a film of TbTe(100) [Fm-3m] on CrB4(101) [Pnnm] was studied in ML-r2SCAN+rVV10 (remark: this method failed a lab check), where its work per unit area to separate the interface into two free surfaces equals 1.96 J/m2.
Within ML-r2SCAN+rVV10, a film of TiGa3(001) [I4/mmm] on CuSe2(101) [Pnnm] (remark: this method failed a lab check) is found to have a work per unit area to separate the interface into two free surfaces of 2.25 J/m2.